Surrogate-model predictions

P21 HfZrO4(001) [ferroelectric hafnia (100)] on Cmcm CsCuO(100) by ML-r²SCAN+rVV10 => work of separation 1.11 J/m²
Pnma SrNbO3(010) on P4/mmm NbIr(110) by ML-r²SCAN+rVV10 => work of separation 3.82 J/m²
P-6m2 NbN(10-10) on R-3m TlBiTe2(10-14) by ML-r²SCAN+rVV10 (remark: this method failed a lab check: work of separation) => work of separation 0.5 J/m²
Be(0001) on YPO4(100) (zircon structure) by ML-r²SCAN+rVV10 (remark: this method failed a lab check: a work of adhesion's change between two substrates) => work of separation 0.74 J/m²
Cmcm ZrSi2(001) on Fm-3m Ni(111) by ML-r²SCAN+rVV10 => work of separation 3.88 J/m²
I41/a ZrGeO4(001) on P41212 SiO2(001) by ML-r²SCAN+rVV10 => work of separation 2.87 J/m²
Fm-3m LaH2(111) on P63/mmc Ta2GaC(0001) by ML-r²SCAN+rVV10 => work of separation 2.43 J/m²
Fm-3m Ag(111) on Fd-3m ZrMo2(111) by ML-r²SCAN+rVV10 => work of separation 3 J/m²
P-6m2 MoC(10-10) on P63/mcm Y5Si3(0001) by ML-r²SCAN+rVV10 => work of separation 3.18 J/m²
P6/mmm NbB2(0001) on I4/mcm Cr5B3(101) by ML-r²SCAN+rVV10 => work of separation 5.76 J/m²
Pm-3m LiTl(100) on P6_3/mmc Hf3Al3C5(0001) by ML-r²SCAN+rVV10 => work of separation 1.76 J/m²
Fm-3m ScS(100) on Pa-3 PdSb2(110) by ML-r²SCAN+rVV10 => work of separation 1.28 J/m²